Machine-learning estimates, not calculations

estimated DFT-HSE06 predicts that the F_P–Sc_Ga pair in zinc-blende GaP [F-43m, no. 216] has a binding energy (positive if they attract) (F_P(0) + Sc_Ga(0) → F_P–Sc_Ga(0)) of 0.88 eV. estimated DFT-HSE06 predicts that the Mo_Ga–Sn_Ga pair in monoclinic Ga₂O₃ (remark: shallow levels aren't counted) has a transition level below conduction band (+3/+2) of 2.47 eV. estimated DFT-HSE06 gives Al on Hf's site next to Sn on Hf's site in HfO2 [Pca21] a binding energy (positive if they attract) (Fermi level at mid-gap) of 0.18 eV. ML-estimated DFT-HSE06 predicts that the Zn_La–V_La pair in A-La₂O₃ has a binding energy (positive if they attract) (Zn_La(0) + v_La(0) → Zn_La–v_La(0)) of 0.89 eV.